{"formula": "CoAl(110) on YAlO3(010) (orthorhombic perovskite structure)", "xc": "ML-r2SCAN+rVV10 with HSE06 band edges", "n-type Schottky barrier [eV]": 3.8}
{"formula": "triclinic Y2C2O7", "sg": "#2", "xc": "ML-DFT (r2SCAN)", "high-frequency dielectric constant ε_∞": 3.3}
{"formula": "orthorhombic Hf3Ag4Zn2", "sg": "#66", "xc": "ML-r2SCAN+rVV10, quasi-harmonic to first order", "mean linear thermal expansion coefficient at 300 K from r2SCAN [10⁻⁶/K]": 12}
{"formula": "tetragonal BaLaAlTe4", "sg": "#82", "xc": "ML-r2SCAN+rVV10", "estimated band gap [eV]": 1.5}
{"formula": "monoclinic InPtCl5", "sg": "#12", "xc": "ML-r2SCAN+rVV10", "hole effective mass m_h* [m0]": 2.9}
{"formula": "amorphous Ta77Ti13N10 oxide", "xc": "ML-r2SCAN+rVV10", "remark": "a learned potential made the glass", "Young's modulus (Y) [GPa]": 92}
{"formula": "Fe0.74Si0.22Co0.04 metallic glass (1.650 g/cc)", "xc": "ML-r2SCAN+rVV10", "remark": "a learned potential made the glass", "formation energy E_f [eV per atom]": 0.0}
{"formula": "S in Ti at 500 K", "xc": "ML-DFT (r2SCAN)", "GB segregation free energy [eV]": -0.5}
{"formula": "amorphous SiO2/HfO2 gate stack with 75% Dy–25% Ce oxide dipole layer", "xc": "ML-DFT (r2SCAN)", "remark": "a learned potential made the glass; this method failed a lab check; the HfO2 is largely crystalline", "V_t shift [V]": -0.44}
{"formula": "ZnS", "sg": "F-43m", "case": "Si on S's site, in the growth that favours it most", "xc": "ML-r2SCAN with HSE06 band edges", "remark": "further charges may be stable", "E_form (E_F at midgap) [eV]": 3.2}
{"formula": "KNiO2", "sg": "C2/m", "xc": "ML-DFT (r2SCAN)", "shear modulus [GPa]": 26}
{"formula": "O′3-type Na3Co2SbO6", "xc": "ML-r2SCAN+U+rVV10", "m_e* [m0]": 0.4}
{"formula": "a-N0.38Ta0.35C0.27 (2.998 g/cc)", "xc": "ML-r2SCAN+rVV10", "remark": "a learned potential made the glass", "Young's modulus (Y) [GPa]": 358}
{"formula": "Lu3Mg in contact with amorphous HfO2", "xc": "ML-DFT (r2SCAN)", "remark": "a learned potential made the glass; this method failed a lab check", "effective workfunction Φ_eff [eV]": 3.3}
{"formula": "(010) orthorhombic Ta4SnC2 surface", "sg": "#63", "xc": "ML-BEEF-vdW, on RPBE's structures", "CO adsorption energy (BEEF-vdW) [eV]": -2.0}
{"formula": "orthorhombic Zr4GaGe7", "sg": "#25", "xc": "ML-DFT (r2SCAN)", "estimated band gap [eV]": 0.0}